Estimated by a model fitted to DFT

Calculations on the phosphorus–cadmium complex (P_Si–Cd_Si) in alpha-quartz SiO2 with estimated HSE (remark: shallow levels aren't counted) yield a charge-state transition level (0/+) referenced to the VBM of 0.88 eV.

With ML-estimated HSE, we obtain for Ni on Mg's site next to interstitial H in MgO in Fm-3m (remark: shallow levels aren't counted) a charge-state transition level (2-/-) referenced to the VBM of 5.98 eV.

With ML-estimated HSE, we obtain for the zinc–rhenium complex (Zn_Al–Re_Al) in α-Al2O3 in R-3c, No. 167 (remark: shallow levels aren't counted) a charge-state transition level (2-/-) referenced to the VBM of 6.95 eV.

With ML-estimated HSE, we obtain for the silicon–nitrogen complex (Si_O–N_O) in wurtzite ZnO (remark: shallow levels aren't counted) a charge-state transition level (-/+) referenced to the VBM of 2 eV.

Calculations on a titanium-vacancy complex (v_C–Ti_C) in diamond (C) with ML-HSE yield a pairing energy for Ti_C (q = 0) + v_C (q = -2) -> (Ti_C–v_C) (q = -2) (energy released on pairing) of 9.08 eV.

Calculations on Fe on Al's site next to P on As's site in zinc-blende AlAs in F-43m with ML-estimated HSE yield a pairing energy for Fermi level at the conduction band minimum (energy released on pairing) of 0.24 eV.

Calculations on Ba on Si's site next to C on Si's site in 3C-SiC in F-43m with estimated HSE yield a pairing energy for Fermi level at the valence band maximum (energy released on pairing) of 1.4 eV.

Calculations on W_i diffusion in zircon-type HfSiO4 (net charge 0) with ML-r²SCAN yield a migration barrier of 1.17 eV.

Calculations on P on Sc's site next to Sn on Sc's site in cubic Sc2O3 in Ia-3 with surrogate HSE (remark: shallow levels aren't counted) yield a charge-state transition level (3-/-) under the CBM of 0.75 eV.

With ML-r²SCAN, we obtain for diffusion of silicon-site gallium via silicon vacancies in diamond-cubic Si (doubly negative) a migration barrier of 1.31 eV.

With estimated HSE, we obtain for the titanium–silver complex (Ti_O–Ag_Sr) in antiferrodistortive SrTiO3 (remark: shallow levels aren't counted) a charge-state transition level (-/0) under the CBM of 0.35 eV.

With surrogate HSE, we obtain for Mo_i diffusion in zinc blende ZnS (doubly positive) a migration barrier of 1.09 eV.

With ML-estimated HSE, we obtain for the yttrium–niobium complex (Y_Ga–Nb_Ga) in alpha-GaN a pairing energy for Nb_Ga (q = +2) + Y_Ga (q = 0) -> (Nb_Ga–Y_Ga) (q = +2) (energy released on pairing) of 0.23 eV.

With ML-estimated HSE, we obtain for the magnesium–iron complex (Mg_Hf–Fe_Hf) in monoclinic HfO2 in P21/c, No. 14 (remark: shallow levels aren't counted) a charge-state transition level (3-/-) referenced to the VBM of 1.8 eV.

Calculations on the potassium–chromium complex (K_i–Cr_i) in cubic InP in F-43m, No. 216 with ML-HSE yield a pairing energy for Cr_i (q = +1) + K_i (q = +1) -> (Cr_i–K_i) (q = +2) (energy released on pairing) of -0.14 eV.

With surrogate HSE, we obtain for the nitrogen–manganese complex (N_i–Mn_Al) in wurtzite AlN (remark: shallow levels aren't counted) a charge-state transition level (+/2+) referenced to the VBM of 0.57 eV.